Machine-learning estimates, not calculations

* α-Al2O3 (R-3c), B-on-Al substitution as a nearest neighbour of Sc substituting for Al: surrogate HSE06 energy lowering upon pairing, B_Al(-2) + Sc_Al(-1) → B_Al–Sc_Al(-3) 1.03 eV
* HfZrO4 (Pc), nearest-neighbour pair of the V_Zr defect and the Hf vacancy, an ordered alloy: ML-HSE06 (remark: shallow levels aren't counted) -3/-4 thermodynamic level (from VBM) 2.13 eV